These calculated values have been blurred a little, so none is exact.

Turning to B on Si's site next to P on Si's site in HfSiO4 (I41/amd), the approximate r²SCAN metastable trap level Et − Ev (−2/−1) amounts to about 4.40 eV.
The approximate r²SCAN prediction for the unrelaxed interfacial separation energy per unit area of crystalline Ta3AlC4 on a ZrO2 substrate (remark: a learned potential made the glass) is 1.8 J/m².
Within the approximate HSE approximation, the Eb (S(C)[0] + Ti(Si)[0] ⇌ (S(C)-Ti(Si))[0], positive = bound) for S on C's site next to Ti on Si's site in 4H-SiC (P63mc) takes the value about 1.5 eV.
According to approximate HSE, the Eb (neutral defects, positive = bound) for the (V(Al) + Ca(Al)) complex in α-Al2O3 (remark: Ca_Al–v_Al(0) can rearrange into a lower defect; Ca_Al–v_Al can rearrange into a lower defect; v_Al can rearrange into a lower defect) equals 1.44 eV.
The value we adopt for the approximate PBE0 trap level Et − Ev (−2/0) of the (O(i) + C(Si)) complex in low quartz (SiO2) (remark: C_Si–O_i(-2) is lower with its parts further apart) is 5.1 eV.
The E_seg (relative to bulk GaAs) for Cu_i at the In0.25Ga0.75As/GaAs(001) heterointerface (0.78×10¹⁴ cm⁻²), according to approximate r²SCAN, is about -0.1 eV.
For a system consisting of the (Ta(W) + N(Se)) complex in 2H-WSe2, the approximate r²SCAN trap level Et − Ev (−2/−1) is about 0.91 eV.
The value we adopt for the approximate r²SCAN relative energy when substituting for N in the first AlN atomic layer (main interface site = 0) of substitutional Se on the N site at the AlN/GaN(0001) interface (2.85×10¹⁴ cm⁻²) is about 0.6 eV.
The predicted trap level Et − Ev (−2/−1) for the (Si(C) + Mg(C)) complex in cubic diamond (C), using approximate HSE, is about 4.6 eV.
In the case of interstitial F diffusion in TiO2 (P42/mnm, rutile, q=-1) (remark: In r2SCAN a form with the displaced host atom further from the guest, or the host further rearranged, lies up to 0.2 eV below the lowest compact form), the Em along [0 0 1] from approximate HSE is about 0.08 eV.
Method: approximate r²SCAN; property: segregation energy from bulk Si; structure: As in place of Ge or Si at the interface of Si0.75Ge0.25 on Si(110) (0.6×10¹⁴ per cm²) (remark: the alloy is an ordered stand-in); value: about -0.08 eV.
In this work, the conduction-band offset (BiOCl minus Mo0.5W0.5Se2) for BiOCl on Mo0.5W0.5Se2 at the approximate r²SCAN+rVV10 with HSE06 band edges level is -0.68 eV.
Within the approximate HSE approximation, the metastable trap depth Ec − Et (+1/+2) for In on Ga's site next to N on O's site in β-Ga2O3 (C2/m) takes the value about 3.45 eV.
Entry for the Ru (20-21) GB + S interstitial (site #3): approximate r²SCAN segregation energy per defect = about -0.61 eV.
For a vertical SnO/GaS heterostructure of monolayers, the approximate r²SCAN+rVV10 with HSE06 band edges conduction-band offset (SnO minus GaS) is 1.2 eV.
If approximate HSE is used for the (Si(Al) + Mg(Al)) complex in θ-Al2O3 (C2/m), the resulting Eb (neutral defects, positive = bound) is about 6.16 eV.
With exchange and correlation described by approximate HSE, the metastable trap level Et − Ev (0/+1) for Al on Zr's site next to N on O's site in monoclinic ZrO2 (P21/c) (remark: the host may rearrange around Al_Zr–N_O(0)) is 1.7 eV.
